Estimates for ideal, clean interfaces

Q: What does ML-estimated r2SCAN+rVV10 give for TiAl(101) on Ga2O3(0001) (corundum structure) (remark: this method failed a lab check: a work of adhesion's change between two substrates)?
A: The ideal work of separation (W_sep) is 2.04 J m⁻².